Output of a DFT surrogate for materials that may not exist

- Rb2Hg3I8 [C2/m]: ML-r2SCAN+rVV10 electron effective mass m* 0.52 m0
- KTl3Cu2Ag2Cl8 [R32, no. 155]: ML-r2SCAN+rVV10 hole eff. mass 3.5 m0
- Li5ReO6 [C2/m, no. 12]: ML-DFT (r2SCAN) bulk elastic modulus 92 GPa
- amorphous Y59P28La13 oxide: ML-r2SCAN with HSE06's shift (remark: a learned potential made the glass; this method failed a lab check) estimated Tauc gap energy ET 5.98 eV